Estimated by a model fitted to DFT

Crystal & Symmetry & Case & Functional & Binding energy (energy cost of separating the pair) for (V$_{\mathrm{O}}$–Ni$_{\mathrm{i}}$)$^{2-}$ formed from V$_{\mathrm{O}}^{-}$ + Ni$_{\mathrm{i}}^{-}$ [eV] \\
\hline
monoclinic HfO2 & P21/c & vacancy of O next to interstitial Ni & ML-estimated hybrid DFT (HSE06) & 1.56 \\